{"formula": "LaAlGe2O7", "sg": "C2", "xc": "ML-HSE06", "optical permittivity ε_opt": 3.28}
{"formula": "ZnBAlTe2Se2", "sg": "R3m", "xc": "ML-r²SCAN and r²SCAN+rVV10", "optical permittivity ε_opt": 7.34}
{"formula": "rhombohedral Be2Zn8Te8SO", "sg": "R3", "xc": "ML-HSE06", "optical permittivity ε_opt": 6.89}
{"formula": "monoclinic CrBiCl10", "sg": "C2/c", "xc": "ML-HSE06", "optical permittivity ε_opt": 4.00}
{"formula": "tetragonal Na4Ge3HN5", "sg": "I4_1/a", "xc": "ML-HSE06", "optical permittivity ε_opt": 3.86}
{"formula": "monoclinic Zn2Co2ClF7", "sg": "P2_1/m", "xc": "ML-r²SCAN+U and HSE06", "optical permittivity ε_opt": 2.44}
{"formula": "Sb2OS2", "sg": "C2/m", "xc": "ML-HSE06", "optical permittivity ε_opt": 7.79}
{"formula": "rhombohedral CsKSb", "sg": "R-3m", "xc": "ML-r2SCAN", "ε_elec from r2SCAN": 6.34}
{"formula": "Na2CdS2", "sg": "Ibam", "xc": "ML-HSE06", "optical permittivity ε_opt": 4.04}
{"formula": "Li2LaCuSe4", "sg": "P-1", "xc": "ML-HSEsol", "optical permittivity ε_opt": 8.9}
{"formula": "monoclinic In2Te2S", "sg": "C2/m", "xc": "ML-HSE06", "optical permittivity ε_opt": 7.14}
{"formula": "monoclinic CoGe2F6", "sg": "C2", "xc": "ML-r²SCAN+U and HSE06", "optical permittivity ε_opt": 2.54}
{"formula": "triclinic Pa2Tl4In3Br3O10", "sg": "P-1", "xc": "ML-HSE06", "optical permittivity ε_opt": 4.69}
{"formula": "Cs2WI6", "sg": "C2/m", "xc": "ML-HSE06", "optical permittivity ε_opt": 4.48}
{"formula": "monoclinic Sc5Mo2O12", "sg": "C2/m", "xc": "ML-PBEsol+U", "optical permittivity ε_opt": 5.86}
{"formula": "orthorhombic ordered Mg0.5Hg0.5As2", "sg": "F222", "xc": "ML-HSE06", "optical permittivity ε_opt": 11.9}
{"formula": "orthorhombic FeAs2O", "sg": "Pmc2_1", "xc": "ML-HSE06", "optical permittivity ε_opt": 7.50}
{"formula": "monoclinic Zn2OTe", "sg": "Cm", "xc": "ML-r2SCAN", "ε_elec from r2SCAN": 7.34}
{"formula": "orthorhombic magnesium orthostannate", "sg": "Pnma", "xc": "ML-HSE06", "optical permittivity ε_opt": 3.25}
{"formula": "K2ZnSiAg2Se6", "sg": "I-4", "xc": "ML-r2SCAN", "ε_elec from r2SCAN": 6.48}
{"formula": "tetragonal NH4In8(PH4)Cl10", "sg": "P-4", "xc": "ML-r2SCAN", "ε_elec from r2SCAN": 5.05}
{"formula": "orthorhombic ordered BeSe0.5S0.5", "sg": "Pmn2_1", "xc": "ML-r²SCAN and r²SCAN+rVV10", "optical permittivity ε_opt": 5.32}
{"formula": "rhombohedral La2CoAlO6", "sg": "R-3", "xc": "ML-r²SCAN+U", "optical permittivity ε_opt": 5.24}
{"formula": "MoV3O8", "sg": "P1", "xc": "ML-PBEsol+U", "optical permittivity ε_opt": 8.9}